Estimated by a model fitted to DFT

At the surrogate HSE06 level, Zr at a site normally held by Sn as a nearest neighbour of N occupying one O site in rutile SnO2 shows a binding energy (positive if they attract) (between neutral defects) of -0.21 eV.
According to ML-predicted HSE06, the O interstitial immediately neighbouring interstitial Mn in monoclinic HfO2 has a pair binding energy (Mn_i(+1) + O_i(-2) → Mn_i–O_i(-1)) of 1.02 eV.
According to estimated HSE06, interstitial As atoms with charge +1 in ZrO2 in P42/nmc (tetragonal) has an energy barrier for diffusion (excluding formation) of 1.39 eV.
According to ML-r2SCAN meta-GGA, vanadium diffusing interstitially in hexagonal SiC in P6_3mc, #186 (4H, 1+ charge state) has a migration barrier of 3.11 eV.
According to surrogate HSE06, Be on the Ga site paired with a P atom occupying a Ga site in InGaZnO4 in P2/m (an ordered alloy) has a binding energy (positive if they attract) (between neutral defects) of 2.99 eV.
According to ML-HSE06, F on O's site next to interstitial Fe in α-Al2O3 (remark: shallow levels aren't counted) has a transition level above valence band (+1/-1) of 7 eV.
According to ML-estimated HSE06, a complex of Cl replacing an O atom and Si substituting for O in wurtzite ZnO (remark: shallow levels aren't counted) has a +5/+3 charge-state transition energy above the VBM of 0.07 eV.
According to surrogate HSE06, a complex of Cd at a site normally held by Al and substitutional Sc on the Al site at nearest-neighbour separation in wurtzite AlN (remark: shallow levels aren't counted) has a 0/-1 level below the conduction band minimum of 4.65 eV.